Please note that all values here are machine-learned estimates of the indicated method's results, not actual calculations or measurements. Some random noise has been added.

Within the ML-estimated HSE06 approximation, the pair dissociation energy (energy needed to split the neutral pair into isolated neutral defects) for the nearest-neighbour configuration of an interstitial Al atom and the Ca_Sc substitutional defect in Sc2O3 (Ia-3) takes the value about 6.10 eV.
Here the separation energy per unit area (after relaxation, impurity kept on the side that minimizes the energy) for the TiN(001)/tetragonal zirconia-type HfO2(101) interface after the addition of 6.7 atoms/nm² of F (remark: this method failed a lab check: a work of adhesion's change between two substrates) is given by ML-estimated r2SCAN+rVV10 as about 1.57 J/m2.
If you need the interfacial segregation energy for Cr at an interstitial site in the interfacial region of CaSi/Si(110) (remark: an idealized interface), ML-estimated r2SCAN gives -1.1 eV.
This section concerns the Ni interstitial at the interface between ScGe (CrB type) and Si(001) (remark: an idealized interface), whose minimum segregation energy (interface minus semiconductor interior, at the most favourable site) in ML-estimated r2SCAN is -1.2 eV.
The interstitial detachment energy (cost of moving the added interstitial far from the cluster, all species neutral) obtained with ML-estimated HSE06 for a cluster of one Sb substituted next to a vacancy in silicon after capturing the Ru_i defect is 3.6 eV.
The interstitial trapping energy for an interstitial Pd atom attached to a vacancy decorated with three P on adjacent substitutional sites in silicon (remark: all defects neutral), according to ML-estimated HSE06, is 3.50 eV.
